crystal; symmetry; case; method; remark; result
Ca8Mg2Ga (0 0 1); No. 12; -; ML-DFT (r2SCAN); -; WF 2.88 eV
SrLa2O4; No. 122; H interstitial (H(i)); an ML model of the study of a defect (r2SCAN, against HSE06's band edges); further charges may be stable; ΔEf of the defect at midgap under optimal growth conditions for its formation 0.88 eV
C14H16CdN2O6F; No. 15; -; ML-r2SCAN+rVV10; -; effective mass of electrons 10.0 m₀
SrLuIn6; P4/mmm; -; ML-DFT (r2SCAN); -; estimated Eg 0.00 eV
single-layer SnO on a HfTe2 electrode; -; -; ML-r2SCAN+rVV10; -; ideal work of separation (unrelaxed) 0.20 J/m^2
La2Fe12P7; Pm; neutral La vacancy, La-rich; ML-DFT (r2SCAN); -; ΔEf 3.11 eV
GaGeAsS glass (atomic ratio Ga:Ge:As:S = 6:5:46:43); -; -; an ML model of a learned potential; -; mass density ρm 3.53 g/cm³
Sr2YbSbO6 (1 1 0); No. 225; from the bulk band edges; ML-DFT (r2SCAN); -; valence band maximum below the vacuum level 5.91 eV
amorphous Hf73Y27 oxynitride with 42% N; -; -; ML-DFT (r2SCAN); a learned potential made the glass; static dielectric constant 22.8
Li2MgO2; No. 166; -; ML-r2SCAN+U; without LO-TO splitting; top zone-centre optical mode 629 cm^-1
CaAgRhP2; No. 119; -; ML-DFT (r2SCAN); -; estimated Eg 0.00 eV
Sc2GeSeS4; No. 47; neutral vacant Ge site (Va(Ge)), Ge-rich chemical potentials; ML-DFT (r2SCAN); -; ΔEf 2.54 eV
TlPb2Br5 (1 0 1); No. 140; -; ML-r2SCAN+rVV10; -; surface energy σ 0.28 J/m^2
LaIn3Ge3Se3S9; No. 9; -; ML-hybrid DFT (HSE06); -; estimated Eg 2.80 eV
Cd2Hf3O8; C2/m; -; ML-GW (G0W0@r2SCAN); -; estimated Eg 5.17 eV
Y3O4; No. 15; Y antisite on the O site (Y(O)); ML-r2SCAN+rVV10 with HSE06 band edges; further charges may be stable; (+/0) donor level above the valence band 0.86 eV
GeSbTe glass (atomic ratio Ge:Sb:Te = 26:26:48); -; -; ML-r2SCAN with HSE06's shift; "a learned potential made the glass; this method failed a lab check"; estimated optical band gap Eg from the Tauc plot 0.43 eV
amorphous Si51La33Cu16 oxynitride with 32% N; -; -; ML-DFT (r2SCAN); a learned potential made the glass; estimated band gap (tail states included) 2.87 eV
DyMg2Ir3 (10-10); No. 164; -; ML-DFT (r2SCAN); -; WF 3.81 eV
La2Hf2O7; No. 227; Mg atom occupying a La lattice site (Mg(La)); ML-DD-RSH-CAM; further charges may be stable; (0/-) acceptor level above the valence band 1.70 eV
NaMn2AsO6 (10-11); No. 146; from the bulk band edges; ML-r2SCAN+U; -; valence band maximum below the vacuum level 5.55 eV
GeSbTe glass (atomic ratio Ge:Sb:Te = 4:38:58); -; -; ML-r2SCAN+rVV10; a learned potential made the glass; Young's modulus 21.3 GPa
Ba4Sn2PoTe2Se8; P4/n; interstitial Ba, in the growth that favours it most; ML-r2SCAN+rVV10 with HSE06 band edges; further charges may be stable; defect formation energy E^f for a mid-gap Fermi level 3.11 eV
IrOsSbTeS2 (1 1 0); No. 29; -; ML-r2SCAN+rVV10; -; surface energy σ 1.53 J/m^2